## InBi2Te3 (space group P2/m), (10-1)-oriented surface
ML-r²SCAN+rVV10 results
work function φ: 4.33 eV

## Mo2Ca2C3 (space group C2/m), (100)-oriented surface
ML-DFT-r2SCAN results
work function φ: 3.39 eV